Machine-learning estimates, not calculations

When Al(i) migration in ZrO2 (zirconium oxide) (P42/nmc) (tetragonal, +3 charge state) is calculated with surrogate DFT-r2SCAN, the migration barrier is 2.11 eV. We ran surrogate DFT-HSE06 on Fe on Hf's site next to Na on Hf's site in monoclinic HfO2 (P21/c) and found that its binding energy Eb for Fe(Hf) (q = -1) + Na(Hf) (q = -3) -> (Fe(Hf)-Na(Hf)) (q = -4) (> 0 is attractive) is -0.42 eV.